ML estimates for materials that may not exist (not first-principles results):

Formula & Symmetry & System & Method & Remark & Result \\
\hline
TiCoAs & F$\bar{4}$3m, No. 216 & As-site C (CAs) & ML-r²SCAN with HSE06 band edges & further charges may be stable & acceptor ionization energy (0/-) 0.45 eV \\
LaPdCu$_4$ & Pmma, No. 51 & - & ML-DFT-r2SCAN & - & mean linear CTE at room temperature 14.9 ppm/°C \\
MgCd$_2$ZnSe$_4$ & I$\bar{4}$, No. 82 & Cd-site In (InCd) & ML-r²SCAN+rVV10 with HSE06 band edges & further charges may be stable & (+/0) charge transition level above the VBM 2.21 eV \\
Rb$_5$Ru$_4$O$_6$F$_9$ & Cm, No. 8 & - & ML-GW (G0W0@r²SCAN) & - & predicted bandgap energy 1.51 eV \\
ZnGeP$_2$(100) (I$\bar{4}$2d) with an YMg(110) (Pm$\bar{3}$m) overlayer & - & - & ML-r²SCAN+rVV10 with HSE06 band edges & this method failed a lab check & n-type barrier height 0.94 eV \\
Ba$_5$(O$_2$)(AsO$_4$)$_3$ & P6$_3$/m, No. 176 & - & ML-DFT-HSE06 & - & predicted bandgap energy 1.85 eV \\
NdOCl(001) (P4/nmm)/Co$_3$O$_4$(100) (Fd$\bar{3}$m) & - & - & ML-r²SCAN+rVV10 with HSE06 band edges & 4f levels left out & valence band offset of the film with respect to the substrate -0.76 eV \\
Sr$_3$Zn$_5$Sc$_2$O$_{11}$ (111) & F$\bar{4}$3m, No. 216 & from the bulk band edges & ML-DFT-r2SCAN & - & valence band maximum below the vacuum level 4.44 eV \\
NiZr$_2$O$_4$ & I4$_1$/a, No. 88 & neutral O vacancy (VO), μ_O at the O-rich limit & ML-r²SCAN+U & - & E$_{form}$ 5.75 eV \\
Hf$_4$GaNb & P4/mcc, No. 124 & - & ML-DFT-r2SCAN & - & bulk modulus 124 GPa \\
TiCrN$_2$ (10$\bar{1}$2) & P6$_3$/mmc, No. 194 & - & ML-RPBE & - & DFT-RPBE adsorption energy E$_{ads}$ of N -0.40 eV \\
FeLiMg & P$\bar{3}$, No. 147 & - & ML-r²SCAN, quasi-harmonic to first order & - & r²SCAN orientation-averaged coefficient of linear thermal expansion at room temperature 23.0 ppm/°C \\
FeP$_4$ & P2$_1$/c, No. 14 & P-site Si (SiP) & ML-r²SCAN with HSE06 band edges & further charges may be stable & acceptor ionization energy (0/-) 0.73 eV \\
PtCu3N & Pm-3m & - & ML-DFT-r2SCAN & - & bulk modulus 199 GPa \\
La$_2$Hf$_2$O$_7$(110) (Fd$\bar{3}$m)/SrCu$_2$O$_2$(100) (I4$_1$/amd) & - & - & ML-r²SCAN+rVV10 with HSE06 band edges & - & valence band offset of the film with respect to the substrate -2.02 eV \\
Th2Ag6Hg3Te3Pb3S11 & Cm & - & ML-DFT-r2SCAN & - & shear modulus G 14.4 GPa \\
glassy Al$_{0.61}$B$_{0.27}$Mg$_{0.12}$O$_{1.102}$N$_{0.226}$ & - & - & ML-r²SCAN+rVV10 & a learned potential made the glass & modulus of elasticity in tension 133 GPa \\
Cs$_5$VAu$_2$Se$_4$S$_3$ & Pnma, No. 62 & temperature: 300 & ML-r²SCAN+rVV10 & - & isotropic average of the lattice thermal conductivity tensor at room temperature without isotopic disorder (phonon Boltzmann equation, r2SCAN meta-GGA) 0.308 W/(m K) \\
LiSnAcSe$_3$ & P1, No. 1 & - & ML-r²SCAN+rVV10 & - & m$_e$* 0.54 m0 \\
glassy 69.3ZrO$_2$-27.5Nb$_2$O$_5$-3.3B$_2$O$_3$ (mol%) & - & - & ML-DFT-r2SCAN & a learned potential made the glass & static dielectric constant 22.4 \\
LaMnCoGe2 & Immm & - & ML-DFT-r2SCAN & - & enthalpy of formation -0.57 eV/atom \\
Ba5Mg5Se4S6 & Cm & at 300 K & ML-r²SCAN+rVV10 & - & lattice thermal conductivity without isotope scattering 1.56 W/(m K) \\
glassy Ge$_{22}$In$_{10}$Te$_{68}$ & - & - & ML-r²SCAN+rVV10 & a learned potential made the glass & mass density ρ$_m$ 5.55 g/cm^3 \\
PdAu$_2$S & Cmcm, No. 63 & neutral Au vacancy (VAu), μ_Au at the Au-rich limit & ML-DFT-r2SCAN & - & E$_{form}$ 0.52 eV \\